Output of a DFT surrogate for materials that may not exist (not simulated directly).

When ordered Cs<sub>1.2</sub>Li<sub>0.8</sub>TeSe<sub>2.4</sub>S<sub>1.6</sub> (space group C2/c) is calculated with ML-r²SCAN+rVV10, the m<sub>e</sub>* is 0.98 m_e.
When CsK<sub>2</sub>PdF<sub>5</sub> (space group P4/mbm) is calculated with ML-r2SCAN meta-GGA, the m<sub>e</sub>* is 34 m_e.
We ran ML-r²SCAN+rVV10 on Rb<sub>2</sub>SnAs<sub>2</sub>O<sub>6</sub> (space group P-3m1) and found that its m<sub>e</sub>* is 0.57 m_e.
When HfZrTeO5 (space group Pm) is calculated with ML-r²SCAN+rVV10, the m<sub>e</sub>* is 0.79 m_e.
We ran ML-r²SCAN+rVV10, without spin-orbit coupling, over all directions on Sr<sub>2</sub>MgZr<sub>3</sub>O<sub>9</sub> (space group P4/mmm) and found that its m<sub>e</sub>* is 0.62 m_e.
We ran ML-r2SCAN meta-GGA on ReOsAlSi2 (space group I4mm) and found that its m<sub>e</sub>* is 0.50 m_e.
When Y5Al3Se12 (space group Ia-3d) is calculated with ML-r²SCAN+rVV10, the m<sub>e</sub>* is 0.50 m_e.
We ran ML-r²SCAN+U+rVV10 on Rb2UBr6 (space group P21/c) and found that its m<sub>e</sub>* is 21.8 m_e.
We ran ML-r2SCAN meta-GGA on RbSb(SeO<sub>4</sub>)F<sub>2</sub> (space group Pna2<sub>1</sub>) and found that its m<sub>e</sub>* is 2.06 m_e.
When SeIn<sub>2</sub>S<sub>4</sub> (space group I-42m) is calculated with ML-r2SCAN meta-GGA, the m<sub>e</sub>* is 0.31 m_e.
When Ba<sub>2</sub>SrS<sub>3</sub> (space group Immm) is calculated with ML-r²SCAN+rVV10, the m<sub>e</sub>* is 0.43 m_e.
When Ba<sub>2</sub>Ti(SO<sub>4</sub>)<sub>2</sub>·6H<sub>2</sub>O (space group P2<sub>1</sub>/c) is calculated with ML-r²SCAN+U, the m<sub>e</sub>* is 20.6 m_e.